{"compound": "ScFe₂Pd₂", "space_group": "I4/mmm, tetragonal", "method": "ML-r²SCAN", "bulk modulus B [GPa]": 140}